Approximate values from a learned model for real and hypothetical materials.

At the ML-DFT (r2SCAN) level, a-SiO₂/a-HfO₂ (oxide layer: 75% Ce + 25% P) (remark: a learned potential made the glass; this method failed a lab check; the HfO2 is largely crystalline) shows a Vt shift of -0.562 V.
At the ML-r2SCAN+rVV10 level, amorphous Te–Ga–La–O–N (21.1 at.% Te, 11 at.% Ga, 8.5 at.% La, 35 at.% O and 24.3 at.% N) (remark: a learned potential made the glass) shows a formation energy E_f of -1.36 eV per atom.
At the ML-DFT (r2SCAN) level, tetragonal Zr₃Sr₄O₁₀ (space group No. 141) shows a predicted VBM–CBM gap of 3.95 eV.
According to ML-DFT (r2SCAN), amorphous NiBTe (atomic ratio Ni:B:Te = 54:20:26) (remark: a learned potential made the glass) has a formation energy E_f of -0.06 eV per atom.
At the ML-DFT (r2SCAN) level, a neutral Cu vacancy in orthorhombic Cu₃La₂O₆ (space group No. 35) (Cu-rich) shows an E_f of 1.39 eV.
According to ML-r2SCAN and HSE06, EuGaO4 (space group P2/c) has an optical dielectric constant of 4.62.
At the ML-HSEsol level, tetragonal Sr₂Ge₃O₈ (space group No. 99) shows a predicted VBM–CBM gap of 4.14 eV.
At the ML-DFT (r2SCAN) level, SiO₂ covered by crystalline AgCd (remark: a learned potential made the glass) shows an unrelaxed W_sep of 0.06 J/m².
At the ML-DFT (r2SCAN) level, a (201̄)-oriented monoclinic Sc₂AgTe₃ surface (space group No. 12) shows a vacuum work function of 4.03 eV.
According to ML-DFT (r2SCAN), tetragonal Pd₃CaLa₂Ge₄ (space group No. 115) has an ωp of 3.90 eV.
According to ML-DFT (r2SCAN), orthorhombic Hf₂LaKO₆ (space group No. 31) has a predicted VBM–CBM gap of 4.63 eV.
According to ML-DFT (r2SCAN), a (101̄)-oriented monoclinic In₂Ca₃N₄ surface (space group No. 15) (from the bulk band edges) has an E_vac − E_VBM of 3.39 eV.